formula; symmetry; system; method; remark; result
amorphous 75.5Ta2O5·18.2CaO·6.4Al2O3; -; -; ML-r2SCAN+rVV10; a learned potential made the glass; mass density (ρ) 7.0 g cm⁻³
PmO2Ni; Cmcm; neutral Ni vacancy, Ni-rich; ML-DFT-r2SCAN; -; ΔE_f -0.2 eV
P63/mmc Ru(0001) on P42/mnm TiO2(110); -; -; ML-r2SCAN+rVV10 with HSE06 band edges; this method failed a lab check; Schottky barrier height for electrons 0.5 eV
FrKCl2O8; R-3m, #166; -; ML-DFT-r2SCAN; -; average linear thermal expansivity at T = 300 K 31 10⁻⁶/K
TaTmLa5Na7O14; P1, #1; -; ML-DFT-r2SCAN; -; K_0 81 GPa
TlSbS2; P2_1/c, #14; sulfur-on-antimony antisite defect; ML-DFT-HSE06; further charges may be stable; (1+/0) defect level above the top of the valence band 0.6 eV
Co2FeAs2O9(010); Cc, #9; from the bulk band edges; ML-r2SCAN+U; -; ionisation energy 7.2 eV
amorphous 61SrO-22Na2O-8.5ZrO2-8.5TiO2 (mol%); -; -; ML-r2SCAN with HSE06's shift; "a learned potential made the glass; this method failed a lab check"; predicted optical gap E_opt from Tauc extrapolation 4.0 eV
NiNaF3; Pnma, #62; at 300 K; ML-r2SCAN+U; -; κ_L (isotopically pure) 3.2 W/mK
InPO4; Cmcm, #63; -; ML-DFT-HSE06; -; formation energy from the elements -2.1 eV atom⁻¹
Nd3AsSe2(103); Immm, #71; -; ML-DFT-r2SCAN; -; surface energy per unit area 0.6 J/m^2
Lu16Bi15IrO48; R3; -; ML-DFT-HSE06; -; ε_inf 4.7